Q: What does ML-DFT (r2SCAN) give for a-SnO2-SiO2-WO3 (molar ratio 40:32:28) (remark: a learned potential made the glass)?
A: The DC dielectric constant is 8.6.

Task: estimate the ML-DFT (r2SCAN) result for a-TeO2-HfO2-TiO2 (29 mol% HfO2 and 23 mol% TiO2, balance TeO2) (remark: a learned potential made the glass).
Answer: DC dielectric constant 19.0

Task: estimate the ML-DFT (r2SCAN) result for a-Hf0.8Al0.2O1.48N0.28 (remark: a learned potential made the glass).
Answer: DC dielectric constant 19.0

Q: What does ML-DFT (r2SCAN) give for a-GeO2-Al2O3-TiO2 (molar ratio 62.1:24.2:13.7) (remark: a learned potential made the glass)?
A: The DC dielectric constant is 8.5.

Task: estimate the ML-DFT (r2SCAN) result for a-In2O3-Al2O3-Lu2O3-Nb2O5 (molar ratio 32:28:26:14) (remark: a learned potential made the glass).
Answer: DC dielectric constant 14.9

Q: What does ML-DFT (r2SCAN) give for a-Al2O3-SiO2-SrO (molar ratio 24.2:41:34.8) (remark: a learned potential made the glass)?
A: The DC dielectric constant is 8.0.

Task: estimate the ML-DFT (r2SCAN) result for a-Ta2O5-SiO2-ZnO (molar ratio 60:22.4:17.6) (remark: a learned potential made the glass).
Answer: DC dielectric constant 15.5

Q: What does ML-DFT (r2SCAN) give for a-Se68Ge21Sb11 (remark: a learned potential made the glass)?
A: The DC dielectric constant is 10.8.

Q: What does ML-DFT (r2SCAN) give for amorphous HfO2-doped TeO2 (11 mol% HfO2) (remark: a learned potential made the glass)?
A: The DC dielectric constant is 21.4.

Task: estimate the ML-DFT (r2SCAN) result for a-Se47Ge30As23 (remark: a learned potential made the glass).
Answer: DC dielectric constant 12.6

Task: estimate the ML-DFT (r2SCAN) result for a-SiO2-P2O5-Al2O3 (molar ratio 77.3:16:6.7) (remark: a learned potential made the glass).
Answer: DC dielectric constant 4.10

Q: What does ML-DFT (r2SCAN) give for a-Ag88H12 (mass density 2.269 g cm⁻³) (remark: a learned potential made the glass)?
A: The DC dielectric constant is 17.9.